A fitted model's guesses (not first-principles results)

We ran ML-r2SCAN on the Os–Mg antisite pair in MgOs (R3̄m, no. 166) (charge: 0) and found that its energy to exchange two nearby atoms is 2.16 eV.
We ran ML-r2SCAN on Y and W on each other's sites in Y3W5N12 (Ia-3d) (charge: 0) and found that its energy to exchange two nearby atoms is 3.03 eV.
We ran ML-r2SCAN on the Cu–Pt antisite pair in Cu₇PtSi₈ (P1̄, no. 2) (charge: 0) and found that its energy to exchange two nearby atoms is 0.09 eV.
We ran ML-r2SCAN on the Ni–Cu antisite pair in Ni₂CuGe₄ (R3̄m, no. 166) (charge: 0) and found that its energy to exchange two nearby atoms is 0.24 eV.
When the Hf–Ta antisite pair in Hf₅TaC₆ (C2/m, no. 12) (charge: 0) is calculated with ML-r2SCAN, the energy to exchange two nearby atoms is 0.13 eV.
We ran ML-r2SCAN+U on the Co–V antisite pair in Co₂V₂O₇ (P2₁/c, no. 14) (charge: 0) and found that its energy to exchange two nearby atoms is 2.58 eV.
When the Ni–Ga antisite pair in YNiGa (P6̄2m, no. 189) (charge: 0) is calculated with ML-r2SCAN, the energy to exchange two nearby atoms is 0.95 eV.
We ran ML-r2SCAN+rVV10 on the Bi–Sn antisite pair in In₆SnBi₄ (P6̄m2, no. 187) (charge: 0) and found that its energy to exchange two nearby atoms is -0.09 eV.
When the Al–Pd antisite pair in LaPdAl (Pnma, no. 62) (charge: 0) is calculated with ML-r2SCAN, the energy to exchange two nearby atoms is 0.78 eV.
When Zn and As on each other's sites in Li2MgZnIn2Si2As4 (Pnma) (charge: 0) is calculated with ML-r2SCAN, the energy to exchange two nearby atoms is 1.75 eV.
We ran ML-r2SCAN+rVV10 on the Sn–W antisite pair in Sn₂WO₅ (P2₁/c, no. 14) (charge: 0) and found that its energy to exchange two nearby atoms is 2.15 eV.
When Ca and Sn on each other's sites in CaSnO3 (R3c) (charge: 0) is calculated with ML-r2SCAN, the energy to exchange two nearby atoms is 2.12 eV.
When the Ga–O antisite pair in In₂GaAlO₆ (P1̄, no. 2) (charge: 0) is calculated with ML-r2SCAN, the energy to exchange two nearby atoms is 9.71 eV.
When the Fe–Ni antisite pair in Fe₅CoNi₄ (P4/m, no. 83) (charge: 0) is calculated with ML-r2SCAN, the energy to exchange two nearby atoms is 0.16 eV.
We ran ML-r2SCAN on Y and Zn on each other's sites in YMg11Zn (C2/m) (charge: 0) and found that its energy to exchange two nearby atoms is 1.87 eV.
We ran ML-r2SCAN+rVV10 on the S–Te antisite pair in Si₂TeS₃ (Cm, no. 8) (charge: 0) and found that its energy to exchange two nearby atoms is -0.09 eV.
We ran ML-r2SCAN on the Ta–Rh antisite pair in Rh₅Ta₃ (C2/c, no. 15) (charge: 0) and found that its energy to exchange two nearby atoms is 1.10 eV.
When the Cu–Ni antisite pair in Cu₃NiRh₈ (Pm3̄m, no. 221) (charge: 0) is calculated with ML-r2SCAN, the energy to exchange two nearby atoms is -0.23 eV.
When Si and Zn on each other's sites in SrCa2Zn3Si3 (Cm) (charge: 0) is calculated with ML-r2SCAN, the energy to exchange two nearby atoms is 0.42 eV.
We ran ML-r2SCAN on the Ga–Fe antisite pair in Fe₂Co₃Ga (P3̄m1, no. 164) (charge: 0) and found that its energy to exchange two nearby atoms is 0.25 eV.
We ran ML-r2SCAN on the Ag–Sn antisite pair in SrAg₂Sn₂ (I4/mmm, no. 139) (charge: 0) and found that its energy to exchange two nearby atoms is 0.58 eV.
When the S–P antisite pair in InSiPS (P1, no. 1) (charge: 0) is calculated with ML-r2SCAN+rVV10, the energy to exchange two nearby atoms is 0.26 eV.
When the Si–Zr antisite pair in Zr₃SiC (Cmcm, no. 63) (charge: 0) is calculated with ML-r2SCAN, the energy to exchange two nearby atoms is 5.21 eV.
When the Cu–Sr antisite pair in SrCu (Pnma, no. 62) (charge: 0) is calculated with ML-r2SCAN, the energy to exchange two nearby atoms is 3.27 eV.
When the Sn–Fe antisite pair in AgNiFeSnO₅ (Pmn2₁, no. 31) (charge: 0) is calculated with ML-r2SCAN+U, the energy to exchange two nearby atoms is 0.16 eV.
We ran ML-r2SCAN on the Mn–Zn antisite pair in Mn₆ZnGaN₂ (Fm3̄m, no. 225) (charge: 0) and found that its energy to exchange two nearby atoms is 1.38 eV.
We ran ML-r2SCAN on the Ir–Rh antisite pair in NiRh₄Ir₅ (P4/mmm, no. 123) (charge: 0) and found that its energy to exchange two nearby atoms is -0.13 eV.
We ran ML-r2SCAN on the Pt–Y antisite pair in Eu₃Y₃V₂GaPt₁₂ (R3̄m, no. 166) (charge: 0) and found that its energy to exchange two nearby atoms is 2.52 eV.
We ran ML-r2SCAN on the Al–La antisite pair in LaAlN₂ (Pna2₁, no. 33) (charge: 0) and found that its energy to exchange two nearby atoms is 3.41 eV.
We ran ML-r2SCAN+rVV10 on the Ta–S antisite pair in Ta₂S₃ (C2/m, no. 12) (charge: 0) and found that its energy to exchange two nearby atoms is 7.13 eV.
When Fe and W on each other's sites in YWFe11 (Imm2) (charge: 0) is calculated with ML-r2SCAN, the energy to exchange two nearby atoms is -0.19 eV.
When W and C on each other's sites in W18CS35 (P3m1) (charge: 0) is calculated with ML-r2SCAN, the energy to exchange two nearby atoms is 6.16 eV.